- Ba2Sc2Se5 (C2/m): ML-DFT-r2SCAN compression modulus 44.3 GPa
- In0.5625Ga0.4375As0.5Sb0.5/In0.4375Al0.5625Sb heterostructure, coherently strained to (110)-oriented GaSb: ML-HSE06 + spin-orbit coupling (remark: this method failed a lab check) CBO (second layer relative to the first layer) 0.92 eV
- MoW on an a-Al2O3 substrate, interfacial oxygen 2 nm⁻²: ML-DFT-r2SCAN (remark: a learned potential made the glass) rigid work of separation 2.16 J/m²
- K2Cd8SnPdAu10 (P42/mnm): ML-DFT-r2SCAN estimated band gap 0.00 eV
- Pd2As on Si(110), with segregated Pt: ML-DFT-r2SCAN energy per unit interface area -0.41 J/m²
- SrZr0.25Ti0.75O3/NaTaO3 on PrScO3(001): an ML model of a dielectric-dependent hybrid + spin-orbit coupling (remark: this method failed a lab check) CBO (second layer relative to the first layer) 0.18 eV
- Li2RbAgF6 (Fm-3m): ML-DFT-r2SCAN effective mass of electrons 5.7 mₑ
- Mn3H2 (P-31c): ML-DFT-r2SCAN shear modulus G 58 GPa
- trigonal PtSe2(0001) deposited on tetragonal ZnGa2S4(100): ML-r2SCAN+rVV10 with HSE06 band edges (remark: this method failed a lab check) electron injection barrier 0.71 eV
- (Ba,Nd)O_x-inserted amorphous SiO2/HfO2 (inserted cations: 75% Ba, 25% Nd): ML-DFT-r2SCAN (remark: a learned potential made the glass; this method failed a lab check; the HfO2 is largely crystalline) threshold voltage shift -1.200 V
- V2W (I4/mmm): ML-DFT-r2SCAN (remark: without LO-TO splitting) top zone-centre optical mode 302 1/cm
- As19S81 glass: ML-r2SCAN+rVV10 (remark: a learned potential made the glass) Young's modulus 11.1 GPa
- Ni2SnZnSi (P3m1): ML-DFT-r2SCAN shear modulus G 61 GPa
- Fd-3m ZnFe2O4(110) on I4/m CsAgO(110): ML-r2SCAN+rVV10 with HSE06 band edges VBO (film relative to the substrate) -0.91 eV
- monolayer SnO on Ta2Se: ML-r2SCAN+rVV10 unrelaxed W_sep 0.23 J/m²
- WVI (P63mc): ML-r2SCAN+rVV10 shear modulus G 30.2 GPa
- (Sc,Ba)O_x-inserted amorphous SiO2/HfO2 (inserted cations: 75% Sc, 25% Ba): ML-DFT-r2SCAN (remark: a learned potential made the glass; this method failed a lab check; the HfO2 is largely crystalline) threshold voltage shift -0.560 V
- Sr13CaIn3Ge2Au (P-62m): ML-DFT-r2SCAN formation energy from the elements -0.45 eV/atom
- Rb2K2ZrPo4 (P-4): ML-DFT-HSE06 estimated band gap 2.33 eV
- Sc4Rh5Sr (C2/m): ML-DFT-r2SCAN plasma frequency ω_p 3.87 eV
- Ba2Cu2ZnSb4 (P2/m): ML-DFT-r2SCAN formation energy from the elements -0.60 eV/atom
- HgIn4P4Se (R3m), interstitial H: ML-r2SCAN+rVV10 with HSE06 band edges (remark: further charges may be stable) E(0/+) - E_VBM 0.98 eV
- (Sn,In)O_x-inserted amorphous SiO2/HfO2 (inserted cations: 75% Sn, 25% In): ML-DFT-r2SCAN (remark: a learned potential made the glass; this method failed a lab check; the HfO2 is largely crystalline) threshold voltage shift -0.043 V
- Sr2ZnF6 (P21/c): ML-DFT-r2SCAN estimated band gap 6.11 eV